Surrogate-model predictions (not first-principles results)

Task: estimate the ML-r²SCAN on a learned potential's paths result for Be migration by the vacancy mechanism in BeS (F-43m) (charge: 2, path: the easiest).
Answer: E_mig 1.70 eV

Q: What does ML-HSE06 on a learned potential's paths give for v_Ba migration in barium magnesium tantalum oxide (Ba3MgTa2O9) (P63/mmc) (ion charge: 2, path: the easiest)?
A: The E_mig is 3.25 eV.

Q: What does ML-r²SCAN+rVV10 on a learned potential's paths give for strontium interstitial migration in Sr3GeO (Pnma) (ion charge: 2, path: the easiest)?
A: The E_mig is 0.16 eV.

Task: estimate the ML-r²SCAN on a learned potential's paths result for B migration by the vacancy mechanism in SnB3O6 (Pa-3) (charge: 2, path: the easiest).
Answer: E_mig 1.48 eV

Task: estimate the ML-r²SCAN on a learned potential's paths result for Se migration by the vacancy mechanism in Sn3Se4 (Fd-3m) (path: the easiest).
Answer: E_mig 0.67 eV

Task: estimate the ML-r²SCAN on a learned potential's paths result for silicon interstitial migration in Fe3GaSi2 (P6/mmm) (path: the easiest).
Answer: E_mig 1.04 eV

Task: estimate the ML-HSE06 on a learned potential's paths result for indium interstitial migration in InGaN2 (P-4m2) (ion charge: 3, path: the easiest).
Answer: E_mig 0.89 eV

Task: estimate the ML-r²SCAN+rVV10 on a learned potential's paths result for Sc migration by the vacancy mechanism in Sc4O4S3 (Amm2) (charge: -1, path: the easiest).
Answer: E_mig 1.90 eV